Crystal	Symmetry	Theory	Static dielectric constant κ
trigonal MnPtTeO$_{6}$	P-31c	ML-PBEsol+U	11.7
Sr3Al4O9	R3	ML-r2SCAN0	8.6